Note: every value here is a machine-learned estimate of the named method's result; none was calculated or measured. Some random noise has been added.

Modelling the W-on-Ge substitution adjacent to Cl at a site normally held by O in GeO2 (P42/mnm) with surrogate HSE06, one finds that the neutral complex binding energy is 2.4 eV.
The binding energy for a single O interstitial in the first coordination shell of a single Au interstitial in SiGe, ordered as zinc blende (the real alloy is random) (remark: all defects neutral), according to surrogate HSE06, is 0.8 eV.
The surrogate r2SCAN value of the work of adhesion (energy per area to part the interface into relaxed surfaces, leaving the impurity where the energy is lower) for Sr(111)/TaN-ended Ta2N(-12-11) (ε-Fe2N structure) with 1.3e15 atoms/cm² of O between film and substrate (remark: not checked against measurements) is 1.6 J/m2.
Based on surrogate r2SCAN, the relaxed work of separation (cost per unit area of detaching the film, with the impurity on the more favourable face) for Mo(110) bonded to ZrO2(210) (polar orthorhombic hafnia structure) with 3.4e14 N atoms per square centimetre in between (remark: not checked against measurements) is estimated at 1.11 J/m2.
We report the surrogate HSE06 pairwise binding energy for bulk 2H-WS2 with a single Na interstitial sitting right next to substitutional F on the S site (remark: all defects neutral) as 1.1 eV.
According to surrogate HSE06, the binding energy (separated minus paired, all defects neutral) for Hf occupying one Zn site in the first coordination shell of N on the Te sublattice in ZnTe equals 3.36 eV.
Method: surrogate r2SCAN; property: best-site segregation energy; structure: Ga on a host lattice site at the boundary between Ge(110) and a film of ZrC (remark: an idealized interface); value: -0.9 eV.
